Estimated by a model fitted to DFT

Crystal, Method, Ideal work of separation [J m⁻²]
Ta₂Se₃ (101̄) [P2₁/m]/TaC (100) [Fm3̄m] stack, surrogate r2SCAN+rVV10, 0.89
Zr₂Ni (211) [I4/mcm]/NbN (101̄0) [P6̄m2] stack, surrogate r2SCAN+rVV10, 4.06